# Predictions of a model fitted to DFT for possibly hypothetical materials (not simulated directly)

According to ML-DFT (r2SCAN), Er₆Mn₂₃ (Fm3̄m) has a resistivity ρ at 300 K of 108 μΩ cm.
According to ML-DFT (r2SCAN), a (1 0 3)-oriented surface of V₂NiH₆ (I4/mmm) has a surface formation energy of 1.0 J/m^2.
According to ML-DFT (r2SCAN), UTa16Si2P15 (P42/mmc) has an E_form of -0.8 eV/atom.
At the ML-r²SCAN with HSE06 band edges level, ScZn on Si(111), with segregated Ba (remark: this method failed a lab check) shows an n-type barrier height of 0.2 eV.
At the ML-DFT (r2SCAN) level, Li₃Mg₃Pd₃Si₂As (Imm2) shows a bulk modulus B of 86 GPa.
According to ML-DFT (r2SCAN), a (1 1 1)-oriented surface of Ni₇PdPt₃ (P1) has an electron work function of 4.7 eV.
At the ML-r²SCANh level, SrMoO4 (I41/a) (remark: without LO-TO splitting) shows a highest Γ-point phonon frequency of 922 cm^-1.
At the ML-DFT (r2SCAN) level, Cu₂TaAlO₄ (P3̄m1) shows a hole effective mass m_p* of 1.6 m₀.
At the ML model of the study of a defect (r²SCAN+rVV10, against HSE06's band edges) level, interstitial Na in CdSnAsP (I2₁2₁2₁) (remark: further charges may be stable) shows a defect formation energy (DFE) with E_F at the center of the band gap, under defect-favoring growth conditions of 0.6 eV.
According to ML-DFT (r2SCAN), a-Co₇₃Nb₁₄Si₁₃ (remark: a learned potential made the glass) has a formation energy per atom (E_form) of 0.0 eV/atom.
According to ML-r²SCAN+rVV10, glassy 36.2Al₂O₃–58.2ZnO–5.7Lu₂O₃ (mol%) (remark: a learned potential made the glass) has a formation energy per atom (E_form) of -2.7 eV/atom.
According to ML-DFT (r2SCAN), Cr₂VBO₆ (Pna2₁) has an E_form of -2.5 eV/atom.